Estimates for ideal, clean interfaces

surrogate r2SCAN+rVV10 run on film of hcp Er(10-10) on hexagonal BN(0001) (remark: this method failed a lab check: work of separation) finished: work of separation = 0.65 J/m²
surrogate r2SCAN+rVV10 run on R-3m PdCoO2(0001) on F-43m BeS(110) (remark: this method failed a lab check: work of separation) finished: work of separation = 2.18 J/m²